HfSnS₄ (P3̄m1); ML-r2SCAN+rVV10; bulk modulus: 36.7 GPa
VP on AlN(0001); ML-r2SCAN with HSE06 band edges (remark: this method failed a lab check); electron barrier: 2.70 eV
(210)-oriented inverse spinel MgIn₂O₄ surface (P4₁22), from the bulk band edges; ML-hybrid DFT (HSE06); ionization potential: 7.30 eV
film of a-GaLuO₃ on Ge; ML-r2SCAN with hybrid band edges (remark: a learned potential made the glass; this method failed a lab check); electron barrier: 1.69 eV
VZn₂Al (P4/mmm); ML-DFT (r2SCAN); bulk modulus: 119 GPa
Ba2Pd3AgSb4 (P-4m2); ML-r2SCAN+rVV10; predicted band gap: 0.00 eV
Sc2O3 (Pbcn), O vacancy; ML-hybrid DFT (HSE06) (remark: further charges may be stable); transition level above valence band (0/-1): 5.40 eV
Ni₃ZnO₄ (Pmmm), at 300 K; ML-DFT (r2SCAN); isotopically pure lattice thermal conductivity: 22.8 W/(m K)
RaSnTeO₆ (P312); ML-DFT (r2SCAN); static dielectric constant: 9.2
NdY3O6 (C2/c); ML-DFT (r2SCAN); hole mass: 3.6 m_e
film of largely disordered Pt₃Mg on a-Al₂O₃, interfacial oxygen 7 nm⁻²; ML-DFT (r2SCAN) (remark: a learned potential made the glass; this method failed a lab check); effective work function: 5.73 eV
Ga₀.₆₈₇₅Al₀.₃₁₂₅As/In₀.₁₂₅Al₀.₈₇₅As₀.₆₂₅P₀.₃₇₅ heterojunction (substrate: GaAs(001)); ML-HSE06 + SOC (remark: this method failed a lab check); electron barrier from the first layer into the second: -0.20 eV
Zr₃Cu (Cmcm); ML-DFT (r2SCAN); plasma frequency: 2.56 eV
Au2O3 (Immm); ML-DFT (r2SCAN); predicted band gap: 0.91 eV
(101̄0)-oriented CsSi₃BP₄ surface (P3m1); ML-DFT (r2SCAN); ionization potential: 3.81 eV
ML SnSe₂ contacted by NbN(100); ML-r2SCAN+rVV10 with HSE06 band edges (remark: this method failed a lab check); electron barrier: 0.02 eV